Rough figures, taken from calculations and perturbed at random.

With approximate r2SCAN+rVV10 with HSE06 band edges, the hole barrier from the film into the substrate for P63mc InN(11-20) on Pm-3m SrZrO3(100) is 1.22 eV.
[approximate r2SCAN+rVV10 with HSE06 band edges] The hole barrier from the film into the substrate for I4/mcm TlInTe2(211) on F-43m AlSb(110) is 0.0 eV.
Within the approximate r2SCAN+rVV10 with HSE06 band edges approximation, the hole barrier from the film into the substrate for Ca2Pt3O8(0001) (R-3m) on ZrO2(111) (Fm-3m) takes the value 2.71 eV.
The entry for InGaP2(001) (P-4m2) [zincblende (100)] on PbTiO3(100) (Pm-3m) records the approximate r2SCAN+rVV10 with HSE06 band edges hole barrier from the film into the substrate as 1.2 eV.
The short answer is that the approximate r2SCAN+rVV10 with HSE06 band edges hole barrier from the film into the substrate for CdSe(10-10) (P63mc) on BaWO4(101) (I41/a) is 1.90 eV.
Note on Cu2SiS3(010) (Cc) on NbFeSb(110) (F-43m): hole barrier from the film into the substrate with approximate r2SCAN+rVV10 with HSE06 band edges is -0.31 eV.
